According to ML-DD-RSH-CAM, a zinc-site vacancy in ordered Sr2ZnTe0.5Se0.5S2 (space group P1) (remark: further charges may be stable) has a transition level above valence band (0/-1) of 1.0 eV.
According to ML-r2SCAN+rVV10, a BiTaO4(010)/RbO(011) stack (remark: this method failed a lab check) has a work of separation of 0.8 J/m².
At the ML-r²SCAN level, the Y_Zn + Zn_Y antisite pair in Zn4InYO7 (space group P63/mmc) (charge: 0) shows an energy to exchange two nearby atoms of 1.0 eV.
According to ML-r²SCAN, Fe2Ni3Pt5 (space group C2/m) has an estimated band gap of 0.0 eV.
At the ML-r2SCAN+rVV10 with HSE06 band edges level, Fm-3m SrCl2(110) on Pm-3m BaSnO3(100) shows a valence offset (film less substrate) of -0.2 eV.
At the ML-HSE level, NaIn3Se4 (space group Pm-3n) shows an estimated band gap of 0.0 eV.
At the ML-r2SCAN+U level, Ni6PtO8 (space group P-1) shows a shear modulus of 88 GPa.
According to ML-r²SCAN, amorphous SiO2/HfO2 with an oxide layer of 75% Na and 25% V (remark: a learned potential made the glass; this method failed a lab check; the HfO2 is largely crystalline) has a threshold shift of -1.34 V.
According to ML-HSE, a (0001)-oriented CaZnGe2O7 surface (space group P-3) (from the bulk band edges) has an ionization potential of 7.9 eV.
At the ML model of a learned potential level, amorphous Si18.7Al14.1Sr5.3O57.5N4.3 shows a density of 2.8 g/cm³.
According to ML-r2SCAN with hybrid band edges, an a-Hf0.6Y0.4O1.54N0.17/Ge stack (remark: a learned potential made the glass; this method failed a lab check) has an electron barrier of 2.4 eV.
According to ML-r²SCAN, LiAlCr4S8 (space group F-43m) has an electron effective mass of 0.6 m_e.
According to ML-r2SCAN+rVV10, a (001)-oriented La4PTe2S surface (space group P2/m) has a work function of 4.2 eV.
At the ML-r²SCAN level, amorphous Y29.7Hf10.4O48.5N11.4 (remark: a learned potential made the glass) shows a static dielectric constant of 20.
At the ML-r²SCAN level, Y4GeS2 (space group Cmmm) shows a shear modulus of 41 GPa.
According to ML-r2SCAN+rVV10, ordered RbBr0.8Cl0.2 (space group I4/mmm) (remark: without LO-TO splitting) has a highest zone-center phonon of 150 cm-1.
According to ML-r2SCAN+rVV10, a Ta2C(10-10)/Y3Ge5(001) stack (remark: this method failed a lab check) has a work of separation of 3.9 J/m².
According to ML-r²SCAN, Ho7LuSc8O24 (space group Pmm2) (remark: without LO-TO splitting) has a highest zone-center phonon of 686 cm-1.
At the ML-r2SCAN+rVV10 with HSE06 band edges level, Mg4Nb2O9(0001)/SrGa4O7(100) shows a valence offset (film less substrate) of -0.6 eV.
According to ML-r²SCAN, the amorphous SiO2/HfO2 interface modified by an oxide layer of 50 at.% Nd and 50 at.% Pm on a cation basis (remark: a learned potential made the glass; this method failed a lab check; the HfO2 is largely crystalline) has a threshold shift of -0.58 V.
According to ML-r2SCAN+D4, Ba4MnZn3Ni2Pt4 (space group Pmm2) has a formation energy of -0.5 eV/atom.
At the ML-r2SCAN with hybrid band edges level, an a-Ti0.9Mg0.1O1.9/4H-SiC stack (remark: a learned potential made the glass; this method failed a lab check) shows an electron barrier of -0.4 eV.
At the ML-r2SCAN+rVV10 level, Ga2AlSb3 (space group I-4m2) shows a mean lattice thermal conductivity with one isotope of each element at 300 K by the Boltzmann equation in r2SCAN of 36 W/(m K).
At the ML-RPBE level, the (310) surface of Ta2H3 (space group Pn-3m) shows an adsorption energy of S by RPBE of -2.2 eV.
At the ML-r2SCAN with HSE06 band edges level, AlGaN2(000-1) contacted by Nb3Te4 (remark: this method failed a lab check) shows an electron barrier of 2.3 eV.
According to an ML model of a dielectric-dependent hybrid + SOC, the junction between Ba0.5Pb0.5ZrO3 and YLuO3, (001) orientation, at the in-plane lattice constant of Y0.5Bi0.5ScO3 (remark: this method failed a lab check) has a hole barrier from the first layer into the second of 0.0 eV.
At the ML-r²SCAN level, Ti2PdPtGa2 (space group P-6m2) shows a plasma frequency of 3.5 eV.
According to ML-r2SCAN+rVV10, Ca3MoO6 (space group R-3) (remark: without LO-TO splitting) has a highest zone-center phonon of 785 cm-1.
According to ML-r²SCAN, ThRu2Be2 (space group Fddd) has a plasma frequency of 2.9 eV.
According to ML-r2SCAN+U, CsFe3V2O10 (space group R3) has a hole mass of 7 m_e.
At the ML-r2SCAN+rVV10 level, ordered Li0.25Rb0.75Sb (space group P2/c) shows a shear modulus of 8 GPa.
At the ML-r²SCAN level, La5CdCo2Re3P2O23 (space group C2/c) shows a mean linear thermal expansion at 300 K of 7 ppm/K.